Estimated by a model fitted to DFT

orthorhombic BaI<sub>2</sub>(101) on a trigonal SrZn<sub>2</sub>As<sub>2</sub>(10-11) substrate | estimated r²SCAN+rVV10 | interfacial work of separation 0.28 J m⁻²
Al(001)/CaO(001) interface | estimated r²SCAN+rVV10 (remark: this method failed a lab check: a work of adhesion's change between two substrates) | interfacial work of separation 0.8 J m⁻²
orthorhombic V<sub>3</sub>B<sub>4</sub>(001) on a tetragonal Nb<sub>4</sub>N<sub>5</sub>(001) substrate | estimated r²SCAN+rVV10 | interfacial work of separation 5.75 J m⁻²
trigonal PtSe<sub>2</sub>(0001) on a cubic RuAl(111) substrate | estimated r²SCAN+rVV10 | interfacial work of separation 2.01 J m⁻²
tetragonal TiSb<sub>2</sub>(110) on a tetragonal Ti<sub>5</sub>Te<sub>4</sub>(100) substrate | estimated r²SCAN+rVV10 | interfacial work of separation 1.13 J m⁻²
tetragonal BaTe<sub>2</sub>(112) on a trigonal La<sub>2</sub>O<sub>3</sub>(0001) substrate | estimated r²SCAN+rVV10 | interfacial work of separation 0.72 J m⁻²
hexagonal Lu(10-10) on a cubic Pd(111) substrate | estimated r²SCAN+rVV10 | interfacial work of separation 5.06 J m⁻²
Os(0001)/Ti-terminated Ti<sub>2</sub>AlC(0001) interface | estimated r²SCAN+rVV10 (remark: this method has passed no lab check, and failed one on pairs that react) | interfacial work of separation 5.77 J m⁻²
cubic Cu(100) on a rhombohedral KNO<sub>3</sub>(11-20) substrate | estimated r²SCAN+rVV10 (remark: this method failed a lab check: work of separation) | interfacial work of separation 0.6 J m⁻²
hexagonal TaB<sub>2</sub>(10-11) on a tetragonal CrO<sub>2</sub>(110) substrate | estimated r²SCAN+rVV10 | interfacial work of separation 1.94 J m⁻²
trigonal BaMg<sub>2</sub>P<sub>2</sub>(0001) on a trigonal SrMg<sub>2</sub>Bi<sub>2</sub>(0001) substrate | estimated r²SCAN+rVV10 | interfacial work of separation 0.86 J m⁻²
cubic LaPb<sub>3</sub>(100) on a triclinic Ca<sub>2</sub>V<sub>2</sub>O<sub>7</sub>(101) substrate | estimated r²SCAN+rVV10 (remark: this method failed a lab check: work of separation) | interfacial work of separation 0.97 J m⁻²
trigonal SnS<sub>2</sub>(0001) on an orthorhombic Ag<sub>2</sub>GeS<sub>3</sub>(100) substrate | estimated r²SCAN+rVV10 | interfacial work of separation 0.25 J m⁻²
cubic HoAs(100) on an orthorhombic LiC(011) substrate | estimated r²SCAN+rVV10 (remark: this method failed a lab check: work of separation) | interfacial work of separation 0.53 J m⁻²
tetragonal Ta<sub>2</sub>Ni(110) on a cubic PbSe(111) substrate | estimated r²SCAN+rVV10 (remark: this method failed a lab check: work of separation) | interfacial work of separation 2.98 J m⁻²
cubic ScRh<sub>3</sub>(110) on a rhombohedral PtCoO<sub>2</sub>(0001) substrate | estimated r²SCAN+rVV10 | interfacial work of separation 5.2 J m⁻²